Predictions of a model fitted to DFT for possibly hypothetical materials (not calculations)

[ML-DFT-r2SCAN] amorphous silicon strontium titanium oxide (Sr/(Si+Sr+Ti) = 0.32, Ti/(Si+Sr+Ti) = 0.07) (remark: a learned potential made the glass): static dielectric constant = 8.0